# Machine-learning estimates for real and hypothetical materials (not calculations)

Calculations on a dilute Al solute in Ag in Fm-3m with ML-r²SCAN yield a heat of solution from its element of -0.16 eV. With ML-HSE06+SOC, we obtain for In0.625Al0.375As0.625P0.375/In0.3125Al0.6875As on InP(001) (remark: this method failed a lab check) an electron barrier from the first layer into the second of 0.28 eV. With ML-r²SCAN, we obtain for EuScO3 in Pnma a bulk modulus of 171 GPa. With ML-r2SCAN+rVV10, we obtain for TiGeSe6 in C2/m a hole mass of 0.51 m_e. Calculations on Si0.09As0.23S0.68 glass with an ML model of a learned potential yield a density of 2.41 g/cm³. Calculations on Li_Mg in Be2MgO3 in Imm2 (at the defect's most favorable μ limit) with ML-r2SCAN with HSE06 band edges (remark: further charges may be stable) yield a formation energy with Fermi level in mid gap of -0.80 eV. Calculations on the SnYOSe2 (001) surface in P4/nmm with ML-r2SCAN+rVV10 yield a surface energy of 0.26 J/m². Calculations on Np3ZnK4O12 in Cmm2 with ML-r²SCAN yield a mean electron effective mass of 3.6 electron masses. Calculations on CuBaSi in Immm with ML-r²SCAN yield a plasma frequency of 3.40 eV. With ML-r2SCAN+rVV10, we obtain for the TlNaTe2 (11-22) surface in P-6m2 a surface energy of 0.32 J/m². With an ML model of a dielectric-dependent hybrid+SOC, we obtain for an AgNbO3/KNbxSb1−xO3 (x = 0.25) heterostructure on PbHf0.25Sn0.75O3(001) (remark: this method failed a lab check) an electron barrier from the first layer into the second of -0.67 eV. With ML-HSE06, we obtain for Se_i in CdMg2Se3 in I-4m2 (remark: further charges may be stable) a transition level above valence band (+1/0) of 0.47 eV. Calculations on TaNi3 on GaN(10-10) with ML-r2SCAN with HSE06 band edges (remark: this method failed a lab check) yield an electron barrier of 0.89 eV. With ML-r2SCAN+rVV10 with HSE06 band edges, we obtain for BaSiO3(001)/Ag2SiO3(001) a valence offset (film less substrate) of -1.34 eV. Calculations on La0.29Ge0.14Sb0.14Se0.43 glass with ML-r²SCAN (remark: a learned potential made the glass) yield a static dielectric constant of 25.7. Calculations on Lu2O11N12 in Pmmm with ML-r²SCAN yield a formation energy of -0.63 eV per atom. With ML-r²SCAN, we obtain for the Sc2BiLaO6 (010) surface in Imm2 (from the bulk band edges) an ionization potential of 5.82 eV. Calculations on AlNi2Hf2Sb in C2 with ML-r²SCAN yield a mean electron effective mass of 0.67 electron masses. Calculations on Ti0.43Al0.36Pb0.21O1.61 glass with ML-r²SCAN (remark: a learned potential made the glass) yield a static dielectric constant of 18.8. Calculations on PdPaSi in Pnma with ML-PBEsol yield a formation energy of -0.71 eV per atom. Calculations on LaGeS3 in P21/c with ML-HSE06 yield an estimated band gap of 2.87 eV. With ML-r2SCAN+rVV10, we obtain for a film of RuB2(110) on Hf2Si(001) (remark: this method failed a lab check) a work of separation of 4.77 J/m². With ML-r2SCAN with HSE06 band edges, we obtain for GaSb(001) with a ScPd overlayer (remark: this method failed a lab check) an electron barrier of 0.18 eV. Calculations on Al14Mg7Lu2O32 in C2/c with ML-HSE06 yield an electronic permittivity of 2.92.